Estimates from a network trained on simulations for real and hypothetical materials (not simulated directly)

Formula; Symmetry; System; Theory; Remark; Result
Mn1 Ta8(310) surface; I4/mmm, #139; -; ML-r2SCAN; -; tensile surface stress averaged over directions 2.7 N/m
Y8SeTe3S3; R-3m; -; ML-r2SCAN+rVV10; -; Young's modulus 101 GPa
Ca1 H6 Pt1; P63mc, #186; -; ML-r2SCAN; -; net moment 0.00 μB/atom
Fe(110) [Im-3m]/AlGaN2(100) [Pmc21] [wurtzite (11-20)]; -; -; ML-r2SCAN+rVV10 with HSE06 band edges; this method failed a lab check; hole barrier 2.6 eV
Ac3 Ga1 Se6; Cmc21, #36; -; ML-r2SCAN+rVV10; -; elastic constant (C33) 90 GPa
Bi1 Ga1 Ge1; P-3m1, #164; -; ML-r2SCAN+rVV10; -; mean phonon frequency 127 cm-1
LaMgZn2; Cmcm; -; ML-r2SCAN; -; formation energy with spin-orbit coupling -0.3 eV/atom
La6YIn5; Cmmm; -; ML-r2SCAN; -; resistivity times mean free path along best axis 28 ×10⁻¹⁶ Ω m²
Ca2 Ge1 Zn9; Cmmm, #65; -; ML-r2SCAN; -; reflectance (450 nm) 63 %
Bi2 Cl1 In1 O4; P4/mmm, #123; -; ML-r2SCAN; -; elastic constant (C11) 179 GPa
Ba2 Ir1 O6 Y1; I-4m2, #119; -; ML-r2SCAN; -; vibrational free energy (100 K) 50 meV/atom
Eu1 Na2 Sb2 Zn1; Pmc21, #26; -; ML-r2SCAN+rVV10; -; size of the spin polarisation at Fermi level 71 %
I2 Sn1 Sr3; C2/m, #12; -; ML-r2SCAN+rVV10; -; Young's modulus 31 GPa
Al3 Mg2 Mn2; I4/mmm, #139; -; ML-r2SCAN; -; permittivity at 633 nm (ε2) 26
PbGeS2; R3m; -; ML-r2SCAN+rVV10; -; vibrational free energy (100 K) 19 meV/atom
H8 K3 Na4 O8 Rb1; I4/mcm, #140; -; ML-r2SCAN+rVV10; -; elastic constant (C33) 58 GPa
copper(II) orthovanadate; P-1, #2; -; ML-r2SCAN; -; Debye temperature 402 K
Zn4 Zr5; P63/mcm, #193; -; ML-r2SCAN; -; resistivity times mean free path 25 ×10⁻¹⁶ Ω m²
RbNaLi4P2O8; P312; -; ML-r2SCAN; -; predicted least direct gap 5.9 eV
La6ThZn6Ni2Os2; Fm-3m; -; ML-r2SCAN; -; log moment slope with log volume 4.6
C3 Co3 Ta4 Y2; C2/c, #15; -; ML-r2SCAN; -; resistivity times mean free path along best axis 30 ×10⁻¹⁶ Ω m²
Ag3 Pd1 Sb4 Sn2; P-4m2, #115; -; ML-r2SCAN+rVV10; -; sunlight absorbed by an opaque piece 32 %
TaMoN(001) [P4/nmm]/TeO2(110) [P41212]; -; -; ML-r2SCAN+rVV10 with HSE06 band edges; this method failed a lab check; hole barrier 2.8 eV
Bi1 Ge2 Se5 Y1; Cmc21, #36; -; ML-r2SCAN with spin–orbit coupling; -; r2SCAN gap with the coupling 0.7 eV
Pd1 Sc3; Pnma, #62; -; ML-r2SCAN; -; highest plasma frequency 1.8 eV
Fe1 O5 S2; C2/c, #15; -; ML-r2SCAN+rVV10; -; vibrational free energy (50 K) 80 meV/atom
Bi1 Mn1 O6 Sb1; P21/m, #11; 300 K; ML-r2SCAN+U; -; lattice thermal conductivity 4 W/(m K)
Ra2Ca6Ta6O17; Fm-3m; -; ML-r2SCAN; -; daylight through a 10 nm film 68 %
Fe3 Pd14 Sc2 Ti1 Zr2; Pm, #6; neutral titanium vacancy (V_Ti), under titanium-rich conditions; ML-r2SCAN; -; unrelaxed formation energy 2.9 eV
Ca6 In1 O11 Rh1 Zr1; I4mm, #107; zirconium on the calcium site (Zr_Ca), in the growth regime where the defect forms most readily; ML-r2SCAN with HSE06 band edges; further charges may be stable; formation energy with Fermi level at valence band top (charge 0) 3.0 eV
Ca1 Cd1 O4 Sn1; Imma, #74; -; ML-HSE06; -; predicted band gap with spin-orbit coupling 3.2 eV
Ca1 Pt2 Zn1; I4/mmm, #139; -; ML-r2SCAN; -; width of hyperbolic range 0.00 eV